ML estimates for materials that may not exist

When single-layer tin monosulfide supported on titanium ditelluride is calculated with ML-r²SCAN+rVV10 with HSE06 band edges (remark: this method failed a lab check), the E_c − E_F at the interface is 1.7 eV.
When single-layer indium monoselenide supported on ruthenium(0001) is calculated with ML-r²SCAN+rVV10 with HSE06 band edges (remark: this method failed a lab check), the E_c − E_F at the interface is 0.5 eV.
We ran ML-r²SCAN+rVV10 with HSE06 band edges on monolayer PbI2 on Ni(100) (remark: this method failed a lab check) and found that its E_c − E_F at the interface is 1.0 eV.
When single-layer tin monoxide supported on gold(110) is calculated with ML-r²SCAN+rVV10 with HSE06 band edges (remark: this method failed a lab check), the E_c − E_F at the interface is 1.6 eV.
We ran ML-r²SCAN+rVV10 with HSE06 band edges on single-layer gallium(II) sulfide supported on copper(111) (remark: this method failed a lab check) and found that its E_c − E_F at the interface is 0.6 eV.
When single-layer hafnium diselenide supported on indium(001) is calculated with ML-r²SCAN+rVV10 with HSE06 band edges (remark: this method failed a lab check), the E_c − E_F at the interface is 0.2 eV.
We ran ML-r²SCAN+rVV10 with HSE06 band edges on single-layer palladium diselenide supported on chromium(100) (remark: this method failed a lab check) and found that its E_c − E_F at the interface is 1.3 eV.
When single-layer MoSSe (Se side down) supported on vanadium disulfide is calculated with ML-r²SCAN+rVV10 with HSE06 band edges (remark: this method failed a lab check), the E_c − E_F at the interface is 1.7 eV.